Estimates for ideal, clean interfaces

- Ca(111) bonded to tetragonal zirconia-type ZrO2(001): ML-estimated r2SCAN+rVV10 (remark: this method failed a lab check: a work of adhesion's change between two substrates) work of separation (WoS) 1.55 J m-2
- Ta2Ni(110)/Ni3C(01-12) stack: ML-estimated r2SCAN+rVV10 work of interfacial separation 5.81 J m-2
- TiAl3(001)/KMgF3(100) stack: ML-estimated r2SCAN+rVV10 (remark: this method failed a lab check: work of separation) work of interfacial separation 0.93 J m-2
- I4/mmm TiAl3(101) on R-3m Sb2Te2Se(0001): ML-estimated r2SCAN+rVV10 (remark: this method failed a lab check: work of separation) work of interfacial separation 1.65 J m-2
- Pt3Sn(111) bonded to CeO2(110): ML-estimated r2SCAN+rVV10 (remark: this method failed a lab check: a work of adhesion's change between two substrates) work of separation (WoS) 1.11 J m-2
- Cu(111)/Cs2PbCl6(111) stack: ML-estimated r2SCAN+rVV10 (remark: this method failed a lab check: work of separation) work of interfacial separation 1.34 J m-2
- RuP2(010)/CaSO4(001) stack: ML-estimated r2SCAN+rVV10 work of interfacial separation 0.26 J m-2
- TiSe2(0001)/LiO(0001) stack: ML-estimated r2SCAN+rVV10 (remark: this method failed a lab check: work of separation) work of interfacial separation 0.53 J m-2